A fitted model's guesses for known or invented materials (not first-principles results).

ML-r2SCAN, quasi-harmonic to first order run on La2DyMnCr2B12 (P21/c) finished: r²SCAN orientation-averaged coefficient of linear thermal expansion at 300 K = 6.7 ×10⁻⁶ K⁻¹
ML-r2SCAN+rVV10, quasi-harmonic to first order run on Zn12Te12Mo9Ru2Rh4 (P-6m2) finished: r²SCAN orientation-averaged coefficient of linear thermal expansion at 300 K = 8.8 ×10⁻⁶ K⁻¹